Crystal	Symmetry	Case	Theory	Remark	Result
(100) In2SnTa2O6 surface	C2/m	-	ML-r2SCAN meta-GGA	-	specific surface energy 0.2 J/m²
ReSi on ZnO(10-10)	-	-	ML-r2SCAN with HSE06 band edges	this method failed a lab check	Schottky barrier height for electrons -0.2 eV
TaSb3Rh3NO13	P-1	-	ML-r2SCAN meta-GGA	-	estimated Eg 0.9 eV
zirconium	P6_3/mmc	P at infinite dilution	ML-r2SCAN meta-GGA	-	solution energy E_sol (elemental solute reference) -1.5 eV
amorphous Al54La38Sr8 oxide	-	-	ML-r2SCAN meta-GGA	a learned potential made the glass	low-frequency dielectric constant 15
Ag4PaSe4	C2/m	-	ML-r2SCAN meta-GGA	-	average electron effective mass 1.2 m0
Ru3As2	P-1	-	ML-r2SCAN+rVV10	-	modulus of rigidity (G) 82 GPa
amorphous Hf30S70	-	-	ML-r2SCAN meta-GGA	a learned potential made the glass	low-frequency dielectric constant 16
film of WB2 on ZnO(10-10)	-	-	ML-r2SCAN with HSE06 band edges	this method failed a lab check	Schottky barrier height for electrons -0.2 eV
ScGaS2	P21/m	(101) surface	ML-r2SCAN+rVV10	-	specific surface energy 0.5 J/m²
GaSi3N5	P63/mmc	N migration by the vacancy mechanism, charge: -3, path: the easiest	ML-HSE06 on a learned potential's paths	-	activation barrier for hopping 1.8 eV
Y8VNi7Bi8	F-43m	interstitial V	ML-r2SCAN with HSE06 band edges	further charges may be stable	transition level ε(+1/0) measured from the VBM 0.4 eV